Estimates, from a fitted model

Moreover, SnRb4Br6 has an ML-estimated band gap of 3.7 eV.